Estimates, from a fitted model

# ML-estimated rigidity [GPa]; ML-estimated volume per atom [Å³]; ML-estimated coefficient of thermal conductivity [W/(m K)]; ML-estimated T_m [K]; ML-estimated bulk modulus B [GPa]
Sr5MgTaSnN7 49, 16.73, 1.85, 1700, 95
InAsMo 54, 18.35, 4.85, 1400, 112
KCl0.25I0.75 6.5, 40.7, 1.99, 950, 13.5
Ga2Cu3Si3O12 72, 10.19, 4.61, 1600, 154
Mg2GaTaP4 28, 22.0, 7.7, 1600, 68
Ba3AsN 17, 30.7, 1.02, 1300, 34.3
Eu4P6O21 45, 12.52, 4.79, 1400, 87
Al0.8742Mn0.0558B2 (P6/mmm) 120, 8.49, 91, 1800, 177